formula	symmetry	system	method	swap energy ΔE_swap for two nearby atoms [eV]
Na2P	No. 62	Na and P on each other's sites, charge: 0	ML-r²SCAN	2.3
ScHf2Sb	No. 8	Sb and Sc on each other's sites, charge: 0	ML-r²SCAN	2.2
ZrSbAs	No. 10	As and Sb on each other's sites, charge: 0	ML-r²SCAN	0.4
Ge7PtSn8	No. 2	Ge and Pt on each other's sites, charge: 0	ML-r²SCAN	0.8
MnTa3Se6	No. 182	Mn and Ta on each other's sites, charge: 0	ML-r²SCAN	1.8
TiPt2	No. 62	Pt and Ti on each other's sites, charge: 0	ML-r²SCAN	1.9
ZnAu3	Pm-3m	Au and Zn on each other's sites, charge: 0	ML-r²SCAN	0.2
ZnBePN3	No. 33	P and Be on each other's sites, charge: 0	ML-r²SCAN	3.2
BaZn2Zr2O7	No. 63	Zr and Zn on each other's sites, charge: 0	ML-r²SCAN	0.9
MnCu2SbSe5	P42/nnm	Cu and Se on each other's sites, charge: 0	ML-r²SCAN	1.8
Sc8PdMg2	No. 12	Mg and Pd on each other's sites, charge: 0	ML-r²SCAN	0.3
Ag8ScGa7O16	No. 12	Sc and Ag on each other's sites, charge: 0	ML-r²SCAN	3.9
C16H16CdN6O8	No. 2	N and O on each other's sites, charge: 0	ML-r²SCAN+rVV10	2.4
Rb3Li3Mg2S5	No. 99	S and Li on each other's sites, charge: 0	ML-r²SCAN+rVV10	3.8
SrNi9Mg2	No. 123	Mg and Sr on each other's sites, charge: 0	ML-r²SCAN	0.1
Ni3Sn4	No. 230	Sn and Ni on each other's sites, charge: 0	ML-r²SCAN	2.4
Fe13Zn3	I4/mmm	Fe and Zn on each other's sites, charge: 0	ML-r²SCAN	-0.1
ZrTa5In5C9	No. 44	Ta and Zr on each other's sites, charge: 0	ML-r²SCAN	-0.3
GeIn6S9	No. 12	Ge and In on each other's sites, charge: 0	ML-r²SCAN+rVV10	0.1
LaW2AsO9	No. 4	W and La on each other's sites, charge: 0	ML-r²SCAN	4.8
Rb2Cr3As3	P-6m2	Rb and Cr on each other's sites, charge: 0	ML-r²SCAN	3.3
Ti2RuAu2	I4/mmm	Au and Ru on each other's sites, charge: 0	ML-r²SCAN	0.7
Bi3SbO6	No. 11	Bi and Sb on each other's sites, charge: 0	ML-r²SCAN+rVV10	0.0
YSn	No. 63	Y and Sn on each other's sites, charge: 0	ML-r²SCAN	3.9